{"formula": "WIr on Si(111), with segregated Sb", "xc": "ML-r2SCAN with HSE06 band edges", "remark": "this method failed a lab check", "n-type Schottky barrier [eV]": 0.50}
{"formula": "I4/mmm HfH2(101) on P4mm BaTiO3(100)", "xc": "ML-r2SCAN+rVV10 with HSE06 band edges", "remark": "this method failed a lab check", "n-type Schottky barrier [eV]": 0.10}
{"formula": "S-Se-Si-Ge glass (29 at.% Se, 8 at.% Si and 6 at.% Ge, balance S)", "xc": "ML-r2SCAN+D3", "remark": "a learned potential made the glass", "per-atom formation energy [eV/atom]": -0.12}
{"formula": "I4₁/amd Mo₂N(001)/P4/nmm BaHfN₂(001) contact", "xc": "ML-r2SCAN+rVV10 with HSE06 band edges", "remark": "this method failed a lab check", "n-type Schottky barrier [eV]": 0.48}
{"formula": "(001) triclinic Ge₁₂H₁₂P₂SbSn₃ surface", "sg": "P1̄", "case": "from the bulk band edges", "xc": "ML-r2SCAN+rVV10", "ionization energy [eV]": 4.45}
{"formula": "I4/mcm Hf₂Si(101)/R3̄m RbErO₂(0001) junction", "xc": "ML-r2SCAN+rVV10", "remark": "this method failed a lab check", "ideal work of separation (W_sep) [J m-2]": 0.31}
{"formula": "PdCu₃ contact on Ge(111)", "xc": "ML-r2SCAN with HSE06 band edges", "remark": "this method failed a lab check", "n-type Schottky barrier [eV]": 0.64}
{"formula": "I4/mmm HfH₂(101)/Fd3̄m C(111) contact, fit 2", "xc": "ML-r2SCAN+rVV10 with HSE06 band edges", "remark": "this method failed a lab check", "n-type Schottky barrier [eV]": 4.41}
{"formula": "NaMgZnAlS4", "sg": "P-42c", "xc": "ML-r2SCAN+rVV10", "CBM effective mass [m_0]": 0.28}
{"formula": "(1̄21) triclinic F₁₁Mn₅O surface", "sg": "P1", "case": "from the bulk band edges", "xc": "ML-DFT-HSE06", "ionization energy [eV]": 7.44}
{"formula": "orthorhombic Ti₄VZn₅", "sg": "P2₁2₁2₁", "xc": "ML-DFT-r2SCAN", "shear modulus [GPa]": 58}
{"formula": "Se-Si-Sb-Ge glass (23 at.% Si, 17 at.% Sb and 8 at.% Ge, balance Se)", "xc": "ML-r2SCAN+D3", "remark": "a learned potential made the glass", "per-atom formation energy [eV/atom]": -0.21}
{"formula": "interface of InGaP (In content 31.25%) with In₀.₁₂₅Al₀.₀₆₂₅Ga₀.₈₁₂₅As₀.₁₈₇₅P₀.₈₁₂₅ (substrate: GaAs₀.₄₃₇₅Sb₀.₅₆₂₅(001))", "xc": "ML-HSE06 with spin–orbit coupling", "remark": "this method failed a lab check", "CBO (In₀.₁₂₅Al₀.₀₆₂₅Ga₀.₈₁₂₅As₀.₁₈₇₅P₀.₈₁₂₅ relative to In₀.₃₁₂₅Ga₀.₆₈₇₅P) [eV]": -0.02}
{"formula": "orthorhombic AlGaLi₂O₄", "sg": "Pmn2₁", "xc": "ML-DFT-r2SCAN", "electronic dielectric constant": 2.90}
{"formula": "orthorhombic Cu₅Pd", "sg": "Cmmm", "xc": "ML-DFT-r2SCAN", "shear modulus [GPa]": 56}
{"formula": "Mg2Ag3Ga2", "sg": "C2/m", "xc": "ML-DFT-r2SCAN", "bulk modulus B_0 [GPa]": 72}
{"formula": "NiOCl", "sg": "Pmmn", "xc": "ML-DFT-HSE06", "estimated band gap E_g [eV]": 0.37}
{"formula": "Se-Ge-S-Ag glass (27 at.% Ge, 25 at.% S and 6 at.% Ag, balance Se)", "xc": "ML-r2SCAN with HSE06's shift", "remark": "a learned potential made the glass; this method failed a lab check", "estimated E_g (Tauc) [eV]": 1.52}
{"formula": "monoclinic Cu₂F₈Ho", "sg": "C2", "xc": "ML-DFT-r2SCAN", "Drude plasma energy ħΩ_p [eV]": 0.85}
{"formula": "interface of β-(In₀.₁₂₅Ga₀.₈₇₅)₂O₃ with β-Al₀.₇₅In₀.₅Ga₀.₇₅O₃ (substrate: β-Al₁.₂₅In₀.₂₅Ga₀.₅O₃(2̄01))", "xc": "an ML model of a dielectric-dependent hybrid with spin–orbit coupling", "remark": "this method failed a lab check", "VBO (β-In₀.₂₅Ga₁.₇₅O₃ relative to β-Al₀.₇₅In₀.₅Ga₀.₇₅O₃) [eV]": -0.17}
{"formula": "monoclinic MoNi₉Rh₂", "sg": "Pm", "xc": "ML-DFT-HSE06", "estimated band gap E_g [eV]": 0.00}
{"formula": "tetragonal Ba₄IrO₈Pt", "sg": "P4/mmm", "xc": "ML-r2SCAN+U", "Drude plasma energy ħΩ_p [eV]": 1.62}
{"formula": "orthorhombic Pd₅Sn₃", "sg": "Pbam", "case": "Sn–Pd antisite pair, charge: 0", "xc": "ML-DFT-r2SCAN", "E_f (close antisite pair) [eV]": 1.46}
{"formula": "rhombohedral InO₆Y₃", "sg": "R3̄", "case": "Zn-on-In substitution, under the most favorable growth conditions for the defect", "xc": "ML-r2SCAN with HSE06 band edges", "remark": "further charges may be stable", "formation energy for E_F in the middle of the band gap [eV]": 0.34}